Estimated by a model fitted to DFT

At the ML-r2SCAN+rVV10 level, PrMg₂(111) on a 4H SiC(0001)A substrate (remark: this method failed a lab check: work of separation) shows a work of separation of 4.18 J/m².

According to ML-r2SCAN+rVV10, Pm-3m TiRe(110) on Pm-3m LaPb3(110) has a work of separation of 2.52 J/m².

According to ML-r2SCAN+rVV10, PdAs₂(110) on a CrO₂(100) substrate has a work of separation of 1.26 J/m².

According to ML-r2SCAN+rVV10, Nb₂B₃(010) on a Ba₃P₁₄(010) substrate (remark: this method failed a lab check: work of separation) has a work of separation of 2.47 J/m².

According to ML-r2SCAN+rVV10, Nb(110) in contact with SrO(001) (remark: this method failed a lab check: a work of adhesion's change between two substrates) has a work of separation of 1.29 J/m².

At the ML-r2SCAN+rVV10 level, HfMo₂(100) on a Na₂O(110) substrate (remark: this method failed a lab check: work of separation) shows a work of separation of 2.33 J/m².

At the ML-r2SCAN+rVV10 level, Fd-3m LaRh2(111) on Pm-3m YbHg(111) shows a work of separation of 2.44 J/m².

At the ML-r2SCAN+rVV10 level, cubic La(100) on a Ca₂PI(0001) substrate (remark: this method failed a lab check: work of separation) shows a work of separation of 0.57 J/m².

At the ML-r2SCAN+rVV10 level, P21/c MoO2(010) on R-3 CaPdF6(11-20) (remark: this method failed a lab check: work of separation) shows a work of separation of 1.21 J/m².

At the ML-r2SCAN+rVV10 level, AuI(001) on a NaCl(100) substrate shows a work of separation of 0.17 J/m².

At the ML-r2SCAN+rVV10 level, C2/m MgMoO4(110) on P42/mnm MgH2(101) shows a work of separation of 0.64 J/m².

According to ML-r2SCAN+rVV10, Pm-3m ThTe(110) on Fd-3m C(111) (remark: this method failed a lab check: work of separation) has a work of separation of 3.68 J/m².